Estimated by a model fitted to DFT

With surrogate r2SCAN, we obtain for interstitial vanadium diffusion in CdTe (cadmium(II) telluride) (q = 0) a migration barrier of 0.62 eV.

Calculations on Be migration by the interstitial mechanism in ZnS (space group F-43m) (zinc-blende, charge +2) with ML-estimated HSE06 yield a migration barrier of 0.8 eV.

Calculations on interstitial manganese (Mn_i) diffusion in rhombohedral lanthanum aluminum oxide (space group R-3c) (q = +2) with ML-estimated HSE06 yield a migration barrier of 1.55 eV.

Calculations on vacancy-assisted diffusion of substitutional selenium on tantalum sites in bcc tantalum metal (space group Im-3m) with estimated r2SCAN yield a migration barrier of 1.14 eV.

With estimated r2SCAN, we obtain for interstitial chromium (Cr_i) diffusion in monoclinic zirconium oxide (space group P21/c) (q = +2) a migration barrier of 2.62 eV.

Calculations on interstitial iron (Fe_i) diffusion in monoclinic hafnium dioxide (space group P21/c) (q = +2) with surrogate r2SCAN yield a migration barrier of 3.33 eV.

With ML-predicted r2SCAN, we obtain for Ta migration by the vacancy mechanism in Sc2O3 (space group Ia-3) (bixbyite, on Sc's site, paired with a vacancy of Sc, charge -1) a migration barrier of 3.42 eV.

With surrogate HSE06, we obtain for vacancy-assisted diffusion of substitutional sulfur on carbon sites in 4H-carborundum (space group P63mc) (q = +1) a migration barrier of 4.3 eV.

Calculations on vacancy-assisted diffusion of substitutional iodine on copper sites in Cu (copper) with estimated r2SCAN yield a migration barrier of 0.86 eV.

With surrogate r2SCAN, we obtain for interstitial vanadium diffusion in rutile germanium oxide (space group P42/mnm) (q = +3) a migration barrier of 1.17 eV.

With ML-r2SCAN, we obtain for vacancy-assisted diffusion of substitutional sulfur on silicon sites in fluorite-type nickel disilicide (space group Fm-3m) a migration barrier of 1.55 eV.

With estimated r2SCAN, we obtain for vacancy-assisted diffusion of substitutional gold on carbon sites in diamond-cubic carbon (space group Fd-3m) (q = +1) a migration barrier of 8.33 eV.

Calculations on Mn migration by the interstitial mechanism in GaP (space group F-43m) (zinc-blende, charge +2) with estimated r2SCAN yield a migration barrier of 0.83 eV.

Calculations on interstitial tantalum (Ta_i) diffusion in ordered zinc-blende SiGe (space group F-43m) (q = +2) with ML-estimated HSE06 yield a migration barrier of 2.16 eV.

With estimated r2SCAN, we obtain for interstitial chromium (Cr_i) diffusion in corundum aluminium oxide (space group R-3c) (q = 0) a migration barrier of 2.9 eV.

Calculations on interstitial fluorine (F_i) diffusion in GaAs (gallium(III) arsenide) (q = +1) with estimated r2SCAN yield a migration barrier of 1.29 eV.

Calculations on vacancy-assisted diffusion of substitutional potassium on indium sites in bixbyite indium sesquioxide (space group Ia-3) (q = -5) with surrogate HSE06 yield a migration barrier of 2.19 eV.

With surrogate r2SCAN, we obtain for interstitial gold (Au_i) diffusion in ordered ferroelectric hafnium zirconate (space group Pc) (q = +2) a migration barrier of 1.69 eV.

With ML-predicted HSE06, we obtain for interstitial ruthenium (Ru_i) diffusion in rhombohedral lithium metatantalate (space group R3c) (q = +4) a migration barrier of 3 eV.

Calculations on interstitial molybdenum (Mo_i) diffusion in AlAs (aluminium arsenide) (q = +1) with ML-predicted r2SCAN yield a migration barrier of 1.47 eV.

With surrogate r2SCAN, we obtain for interstitial phosphorus (P_i) diffusion in Ge (germanium) (q = 0) a migration barrier of 0.68 eV.

With ML-estimated HSE06, we obtain for interstitial manganese (Mn_i) diffusion in ZnSe (zinc(II) selenide) (q = +2) a migration barrier of 0.62 eV.

With ML-predicted HSE06, we obtain for interstitial palladium (Pd_i) diffusion in orthorhombic disilicon dinitride oxide (space group Cmc21) (q = +2) a migration barrier of 0.59 eV.

With ML-predicted r2SCAN, we obtain for interstitial nitrogen (N_i) diffusion in ZnO (zinc(II) oxide) (q = +3) a migration barrier of 1.23 eV.